Calculated results with some random noise added

formula & space group & system & theory & remark & result \\
\hline
α-quartz SiO2 & P3221 & B on Si's site next to C on O's site & approximate HSE06 & - & binding energy (positive if they attract) (B_Si(-1) + C_O(0) → B_Si–C_O(-1)) 0.04 eV \\
wurtzite gallium nitride & - & lithium atom occupying a gallium lattice site adjacent to an arsenic atom occupying a nitrogen lattice site & approximate HSE06 & As_N–Li_Ga(+4) can rearrange into a lower defect; As_N–Li_Ga(+4) may not be converged; As_N–Li_Ga can rearrange into a lower defect; a lower state of As_N–Li_Ga(+4) may be missing & binding energy (positive if they attract) (Fermi level at the valence band's top) 4.28 eV \\
beta-Ga2O3 & C2/m & Be on Ga's site next to a vacancy of Ga & approximate HSE06 & Be_Ga–v_Ga(-4) may not be converged; Be_Ga–v_Ga can rearrange into a lower defect; v_Ga can rearrange into a lower defect & binding energy (positive if they attract) (Be_Ga(-1) + v_Ga(-3) → Be_Ga–v_Ga(-4)) -0.79 eV \\
hafnium oxide & No. 29 & titanium atom occupying a hafnium lattice site adjacent to an aluminum atom occupying a hafnium lattice site & approximate HSE06 & - & transition level above valence band (-1/-2) 4.3 eV \\